To the reader: each result here is what a machine-learned model estimates the named functional would give, not a calculation or measurement. Some random noise has been added.

Note on a substitutional Zn atom at the junction of amorphous La0.8Si0.2O1.6 and Si(001) (remark: an idealized interface; a learned potential made the glass): dopant segregation energy with ML-predicted r2SCAN is -0.98 eV.
For the Mg-on-Si substitution at the buried interface of Pd (fcc)-covered SiGe(001) (remark: an idealized interface), ML-predicted r2SCAN gives the segregation energy (energy change on moving the dopant from inside the semiconductor to its most stable interface site) as -2.9 eV.
Question: For the vanadium interstitial at the interface of Yb (fcc) on Ge(110) (remark: an idealized interface), what is the bulk-to-interface transfer energy (dopant energy at the best interface site minus that in the semiconductor) in ML-predicted r2SCAN? Answer: -2.63 eV.
Our ML-predicted r2SCAN estimate of the segregation energy for the S interstitial at the Ge(001) face beneath a layer of Ca5Si3 (remark: an idealized interface) is -4.47 eV.
Applied to substitutional Se at the Bi/Si(111) interface (remark: an idealized interface), ML-predicted r2SCAN gives the solute segregation energy (energy with the dopant at its preferred interface site less that with it in the semiconductor) as -2.1 eV.
Using ML-predicted r2SCAN, we find that the dopant segregation energy (positive if the dopant prefers the semiconductor interior to every interface site) for substitutional C on the Si site located at the Si(111)/TaNi2 boundary (remark: an idealized interface) is about -0.5 eV.
The ML-predicted r2SCAN number for the segregation energy (best interface site versus semiconductor bulk, negative values favour pile-up) of the Pd/Si(111) heterointerface hosting one Be atom in place of a host Si atom (remark: an idealized interface) is about -1.86 eV.
The ML-predicted r2SCAN prediction for the segregation energy (energy change on moving the dopant from inside the semiconductor to its most stable interface site) of one F atom in an interstitial position located at the Si(111)/ZrIr3 boundary (remark: an idealized interface) is about -2.11 eV.
Modelling interstitial Au at the interface of Ge(110) with an overlayer of Cu (remark: an idealized interface) with ML-predicted r2SCAN, one finds that the solute segregation energy (energy with the dopant at its preferred interface site less that with it in the semiconductor) is -2.56 eV.
